Estimates for ideal, clean interfaces

crystal  functional  remark  interfacial work of separation [J m⁻²]
Cu$_3$NbS$_4$(110) covered by ZnAl$_2$O$_4$(110)  ML-predicted r2SCAN+rVV10  -  1.4
AgInS$_2$(110) covered by cubic SrZrO$_3$(110)  ML-predicted r2SCAN+rVV10  -  1.1
Im-3m Ra(110) on P63/mmc AuSn(0001)  ML-predicted r2SCAN+rVV10  -  2.1
Tb$_2$O$_2$Te(103) covered by V$_2$AlC(0001)  ML-predicted r2SCAN+rVV10  this method failed a lab check: work of separation  2.3
P4/mmm CoPt(101) on Cmmm BiTi8O7(010)  ML-predicted r2SCAN+rVV10  -  3
YI$_3$(0001) covered by SnO(001)  ML-predicted r2SCAN+rVV10  -  0.2
Ta$_2$C(10$\bar{1}$0) covered by Ni$_3$Se$_2$(10$\bar{1}$1)  ML-predicted r2SCAN+rVV10  -  3.6
BeTe(100) covered by MgAl$_2$O$_4$(100)  ML-predicted r2SCAN+rVV10  -  2.7
FeAl$_6$(111) covered by PdGa(100)  ML-predicted r2SCAN+rVV10  -  2.7
cubic ZrO$_2$(110) covered by NbSe$_3$(10$\bar{1}$)  ML-predicted r2SCAN+rVV10  this method failed a lab check: work of separation  0.4
CoSi$_2$(111) covered by Ti$_3$InN(111)  ML-predicted r2SCAN+rVV10  -  3.6
TaN(10$\bar{1}$1) [P$\bar{6}$m2] covered by Hf$_5$Te$_4$(100)  ML-predicted r2SCAN+rVV10  -  1.5